Calculated results with some random noise added

compound; case; method; E_bind (Mg_In[0] + Zn_In[0] -> (Mg_In–Zn_In)[0], positive = bound) [eV]
c-indium(III) oxide; zinc–magnesium complex (ZnIn–MgIn); approximate hybrid DFT (HSE06); 1.61